Surrogate-model predictions

Crystal  Symmetry  Case  Functional  Remark  (+/0) thermodynamic transition level below the conduction band edge [eV]
wurtzite GaN  P63mc  Cd on Ga's site next to Y on Ga's site  surrogate HSE  shallow levels aren't counted  3.19